SrAl₂O₄ in P6₃, Mg atom occupying an Al lattice site (MgAl)
functional: ML-r2SCAN with HSE06 band edges
remark: further charges may be stable
charge-state transition level (-1/0) referenced to the VBM: 1.67 eV

NaLi₂PS₄ in I-42m, Fe atom occupying a Na lattice site (FeNa)
functional: ML-r2SCAN+rVV10 with HSE06 band edges
remark: further charges may be stable
charge-state transition level (-1/0) referenced to the VBM: 3.61 eV

InP in F-43m, As atom occupying an In lattice site (AsIn)
functional: ML-HSE06
remark: further charges may be stable
charge-state transition level (-1/0) referenced to the VBM: 1.72 eV

Ge₃N₄ in P31c, Al atom occupying a Ge lattice site (AlGe)
functional: ML-HSE06
remark: further charges may be stable
charge-state transition level (-1/0) referenced to the VBM: 0.75 eV

CaYZnSbTe₂ in R-3m, Co atom occupying a Ca lattice site (CoCa)
functional: ML-r2SCAN+rVV10 with HSE06 band edges
remark: further charges may be stable
charge-state transition level (-1/0) referenced to the VBM: 0.39 eV

ScBiSe₃ in P2₁/m, Mg atom occupying a Sc lattice site (MgSc)
functional: ML-r2SCAN+rVV10 with HSE06 band edges
remark: further charges may be stable
charge-state transition level (-1/0) referenced to the VBM: 0.00 eV

Cu₃VS₄ in P-43m, C atom occupying a S lattice site (C_S)
functional: ML-HSE06
remark: further charges may be stable
charge-state transition level (-1/0) referenced to the VBM: 1.00 eV

TeSe in P1, N atom occupying a Se lattice site (NSe)
functional: ML-r2SCAN+rVV10 with HSE06 band edges
remark: further charges may be stable
charge-state transition level (-1/0) referenced to the VBM: 0.25 eV